| crystal | symmetry | system | theory | remark | result |
|---|---|---|---|---|---|
| Co2Zn3Sb4 | P-1 | (102) surface | ML-r²SCAN+rVV10 | - | work function 4.53 eV |
| HfMnSr2O6 | No. 12 | - | ML-DFT-HSE06 | - | predicted band gap 3.58 eV |
| Si1−xSnx (x = 0.125)–Si1−xGex (x = 0.28125) heterointerface, strained to Ge (001) | - | - | ML-HSE06 + spin-orbit coupling | this method failed a lab check | electron barrier from the first layer into the second -0.05 eV |
| KCu3S6 | P-62m | (0001) surface | ML-DFT-r2SCAN | - | surface energy 0.20 J/m² |
| amorphous Sc65La25Si10 oxide | - | - | ML-DFT-r2SCAN | a learned potential made the glass | static dielectric constant 20.1 |
| YB12 contact on β-Ga2O3 (100) | - | - | ML-DFT-r2SCAN | - | interface energy -0.70 J/m² |
| MgF2 (110)–Ag (001) interface | - | - | ML-r²SCAN+rVV10 with HSE06 band edges | - | electron barrier 2.63 eV |
| Nb(110) on Al2SiO5(001) (andalusite structure) | - | - | ML-r²SCAN+rVV10 with HSE06 band edges | - | electron barrier 2.96 eV |
| Mg2BiYO6 | No. 146 | (21-31)-oriented surface | ML-DFT-r2SCAN | - | ionization potential 5.68 eV |
| Zn2MgAsI3 | No. 25 | - | ML-DFT-r2SCAN | - | electronic permittivity by r2SCAN 5.10 |
| La5AsS4 | No. 12 | (100)-oriented surface | ML-r²SCAN+rVV10 | - | surface energy 0.81 J/m² |
| MgB12H12 | No. 9 | - | ML-r²SCAN+rVV10 | - | mean lattice thermal conductivity with one isotope of each element at 300 K by the Boltzmann equation in r2SCAN 1.47 W/(m K) |